Estimated by a model fitted to DFT

Crystal	Functional	Remark	Work of separation per unit area [J/m^2]
film of AlB₂ (0001) (P6/mmm) on Ag₂SeO₄ (001) (Fddd)	ML-r2SCAN+rVV10	this method failed a lab check: work of separation	4.75
film of RbHoO₂ (101̄4) (R3̄m) on Ba₂ZnSb₂ (110) (Ibam)	ML-r2SCAN+rVV10	-	0.6
film of Ta₂AlC (0001) (P6₃/mmc) on Hf₅Ge₃ (101̄0) (P6₃/mcm)	ML-r2SCAN+rVV10	-	4.79
film of Pa (110) (I4/mmm) on 4H SiC (0001)A	ML-r2SCAN+rVV10	this method failed a lab check: work of separation	5.43
film of Ti₅Si₃ (0001) (P6₃/mcm) on Zr (101̄1) (P6₃/mmc)	ML-r2SCAN+rVV10	-	3.55
film of MnAs (101̄0) (P6₃/mmc) on LaS (100) (Fm3̄m)	ML-r2SCAN+rVV10	-	1.18
film of VN (100) (Fm3̄m) on Ni₃B (010) (Pnma)	ML-r2SCAN+rVV10	-	3.06
film of Y₅Ge₃ (101̄0) (P6₃/mcm) on Ni₃P (110) (I4̄)	ML-r2SCAN+rVV10	-	2.81
film of Mg (101̄0) (P6₃/mmc) on TiSe₂ (0001) (P3̄m1)	ML-r2SCAN+rVV10	-	1.07
film of ZrCoBi (110) (F4̄3m) on AlSb (110) (F4̄3m)	ML-r2SCAN+rVV10	-	2.1
film of Nb₃B₄ (101) (Immm) on Mg (101̄0) (P6₃/mmc)	ML-r2SCAN+rVV10	-	3.02
film of In (101) (I4/mmm) on CsO (010) (Immm)	ML-r2SCAN+rVV10	this method failed a lab check: work of separation	0.53